Machine-learning estimates, not calculations

Calculations on the cubic K2PtCl6(111)/tetragonal ScVO4(100) interface with surrogate r2SCAN+rVV10 yield an ideal work of separation of 0.46 J m⁻².
Calculations on the cubic BaNbO3(100)/tetragonal BiOI(001) interface with surrogate r2SCAN+rVV10 (remark: this method failed a lab check: work of separation) yield an ideal work of separation of 1.09 J m⁻².
With surrogate r2SCAN+rVV10, we obtain for the hexagonal Pt2B(0001)/pyrochlore Bi2Ir2O7(100) interface an ideal work of separation of 1.55 J m⁻².
With surrogate r2SCAN+rVV10, we obtain for the rutile CoF2(100)/perovskite YScO3(100) interface an ideal work of separation of 1.69 J m⁻².
With surrogate r2SCAN+rVV10, we obtain for the cubic HfW2(111)/fcc Pd(100) interface an ideal work of separation of 5.77 J m⁻².
With surrogate r2SCAN+rVV10, we obtain for the α-Pt2Si(100)/antiperovskite Ti3InN(111) interface an ideal work of separation of 3.7 J m⁻².
With surrogate r2SCAN+rVV10, we obtain for the tetragonal TaP(001)/delafossite CuCrO2(1-102) interface (remark: this method failed a lab check: work of separation) an ideal work of separation of 2.79 J m⁻².
With surrogate r2SCAN+rVV10, we obtain for the orthorhombic Cu3Sn(021)/rhombohedral Ca2AsI(0001) interface (remark: this method failed a lab check: work of separation) an ideal work of separation of 0.28 J m⁻².
With surrogate r2SCAN+rVV10, we obtain for the pyrite-type PtAs2(100)/cubic Xe(100) interface an ideal work of separation of 0.18 J m⁻².
Calculations on Fm-3m Pb(111) on P63/mmc V2GaC(10-10) with surrogate r2SCAN+rVV10 yield an ideal work of separation of 1.26 J m⁻².
Calculations on Cmc21 BaZnF4(010) on Fd-3m ZnAl2S4(110) with surrogate r2SCAN+rVV10 yield an ideal work of separation of 0.58 J m⁻².
Calculations on the L12 ThRh3(110)/monoclinic Ga2O3(100) interface with surrogate r2SCAN+rVV10 (remark: this method failed a lab check: work of separation) yield an ideal work of separation of 1.56 J m⁻².